These calculated values have been blurred a little, so none is exact

{"formula": "monoclinic HfO2", "case": "carbon substituting for oxygen", "xc": "approximate HSE06", "+1/-2 ionization level above the VBM [eV]": 2.54}
{"formula": "α-quartz SiO2", "case": "C on O's site next to interstitial F", "xc": "approximate HSE06", "remark": "C_O–F_i can rearrange into a lower defect", "+1/0 level relative to the VBM [eV]": 2.63}
{"formula": "SiC", "sg": "P63mc", "case": "Mn migration by the interstitial mechanism, 4H, charge +2, unpaired electrons: 5", "xc": "approximate HSE06", "migration barrier (within the (0 0 1) plane) [eV]": 2.38}
{"formula": "wurtzite GaN", "sg": "P63mc", "case": "substitutional sulfur on the nitrogen sublattice next to interstitial nitrogen", "xc": "approximate HSE06", "remark": "the host may rearrange around S_N–N_i(+2)", "+2/+1 level relative to the VBM [eV]": 0.75}
{"formula": "α-Al2O3", "case": "interstitial Pt atom, q = 0", "xc": "approximate r2SCAN", "remark": "r2SCAN's barrier changed by +0.32 eV from the smaller supercell to the larger, so it may not be converged in the cell's size", "kinetic barrier to long-range diffusion (in all three dimensions) [eV]": 0.48}
{"formula": "ZrSiO4", "sg": "I41/amd", "case": "P on Si's site next to a vacancy of Zr", "xc": "approximate HSE06", "remark": "P_Si–v_Zr can rearrange into a lower defect", "binding energy (positive if they attract) (P_Si(+1) + v_Zr(-2) → P_Si–v_Zr(-1)) [eV]": 1.28}
{"formula": "bixbyite In2O3", "sg": "Ia-3", "case": "Ga substituting for In paired with W in place of one In atom", "xc": "approximate HSE06", "Fermi-level-dependent binding energy at mid-gap [eV]": 0.43}
{"formula": "m-ZrO2", "case": "complex of Cl on the O site and an extra, interstitial O atom", "xc": "approximate HSE06", "binding energy (Fermi level at the conduction band's bottom) [eV]": 0.62}
{"formula": "monoclinic Ga2O3", "case": "Li on Ga's site next to interstitial H", "xc": "approximate HSE06", "transition level above valence band (+1/0) [eV]": 0.81}
{"formula": "cubic diamond (C)", "case": "Al on C's site next to Al on C's site", "xc": "approximate HSE06", "CBM-referenced depth of ε(0/-1) [eV]": 1.43}
{"formula": "diamond cubic Si", "sg": "Fd-3m", "case": "C on Si's site next to interstitial C", "xc": "approximate HSE06", "complex binding energy for total charge -1 [eV]": 1.85}
{"formula": "wurtzite AlN", "case": "complex of substitutional Hf on the Al sublattice and interstitial N", "xc": "approximate HSE06", "binding energy (positive if they attract) (Hf_Al(+1) + N_i(-1) → Hf_Al–N_i(0)) [eV]": 1.61}